# ML estimates for materials that may not exist

| Formula | Symmetry | System | Method | IP [eV] |
|---|---|---|---|---|
| Mg6Bi2PN | Fm-3m | (110) surface, from the bulk band edges | ML-DFT (r2SCAN) | 3.85 |
| rhombohedral Y6WO12 | R-3, No. 148 | (01-12) slab, from the bulk band edges | ML-DFT (r2SCAN) | 5.22 |
| triclinic AcLa2Be3Ge3H3 | P1, No. 1 | (001) slab, from the bulk band edges | ML-hybrid DFT (HSE06) | 3.01 |
| triclinic CsAl6Si2N5O5 | P-1, No. 2 | (001) slab, from the bulk band edges | ML-hybrid DFT (HSE06) | 2.75 |